Estimated by a model fitted to DFT

θ-Al₂O₃, Ti-S pair (Ti_{Al}–S_{O}) | estimated HSE06 hybrid DFT | binding energy (positive if they attract) (Fermi level at the valence band's top): -1.17 eV
4H-SiC (P63mc), In on Si's site next to Pt on Si's site | estimated HSE06 hybrid DFT | binding energy (positive if they attract) (In_Si(-1) + Pt_Si(-1) → In_Si–Pt_Si(-2)): -0.31 eV
MgO, O-Zr pair (Oᵢ–Zr_{Mg}) | ML-HSE06 hybrid DFT | binding energy (positive if they attract) (Zr_Mg(+2) + O_i(0) → Zr_Mg–O_i(+2)): 0.07 eV
zinc-blende SiGe (F4̄3m), vacancy-O pair (V_{Si}–O_{Ge}), an ordered alloy | estimated HSE06 hybrid DFT | binding energy (positive if they attract) (between neutral defects): 2.78 eV
C (Fd3̄m), Mn-C pair (Mnᵢ–Cᵢ) | ML-HSE06 hybrid DFT | binding energy (positive if they attract) (Fermi level at the valence band's top): 2.47 eV
ZnO, Li-F pair (Liᵢ–Fᵢ) | ML-estimated HSE06 hybrid DFT | binding energy (positive if they attract) (F_i(0) + Li_i(+1) → F_i–Li_i(+1)): 0.39 eV
baddeleyite-type HfO₂, S-P pair (S_{O}–P_{Hf}) | surrogate HSE06 hybrid DFT | binding energy (positive if they attract) (P_Hf(-3) + S_O(0) → P_Hf–S_O(-3)): 1.52 eV
InGaZnO4 (P2/m), Na on Zn's site next to W on Ga's site, an ordered alloy | ML-HSE06 hybrid DFT | binding energy (positive if they attract) (Na_Zn(-1) + W_Ga(+3) → Na_Zn–W_Ga(+2)): 1.14 eV
CaF₂ (Fm3̄m), vacancy-Ge pair (V_{Ca}–Ge_{Ca}) | ML-HSE06 hybrid DFT | binding energy (positive if they attract) (Ge_Ca(+2) + v_Ca(0) → Ge_Ca–v_Ca(+2)): 0.67 eV
AlN, O-Mn pair (Oᵢ–Mn_{Al}) | ML-estimated HSE06 hybrid DFT | binding energy (positive if they attract) (Mn_Al(-1) + O_i(0) → Mn_Al–O_i(-1)): 0.54 eV
alpha-quartz SiO₂ (P3₂21), Te-C pair (Te_{O}–C_{Si}) | surrogate HSE06 hybrid DFT | binding energy (positive if they attract) (Fermi level at mid-gap): 1.73 eV
BN (F-43m), Ba on B's site next to Sc on B's site | ML-predicted HSE06 hybrid DFT | binding energy (positive if they attract) (Ba_B(-1) + Sc_B(0) → Ba_B–Sc_B(-1)): 0.33 eV
zinc-blende InP (F-43m), C on In's site next to Nb on In's site | ML-estimated HSE06 hybrid DFT | binding energy (positive if they attract) (C_In(+1) + Nb_In(+2) → C_In–Nb_In(+3)): -0.2 eV
α-SnO (P4/nmm), interstitial Cr next to interstitial Sn | ML-estimated HSE06 hybrid DFT | binding energy (positive if they attract) (Cr_i(0) + Sn_i(+2) → Cr_i–Sn_i(+2)): 0.71 eV
GaAs, Ni-Cl pair (Niᵢ–Cl_{As}) | estimated HSE06 hybrid DFT | binding energy (positive if they attract) (Fermi level at mid-gap): 0.21 eV
monoclinic ZrO₂, K-Ti pair (Kᵢ–Ti_{Zr}) | ML-HSE06 hybrid DFT | binding energy (positive if they attract) (Ti_Zr(0) + K_i(+1) → Ti_Zr–K_i(+1)): 0.4 eV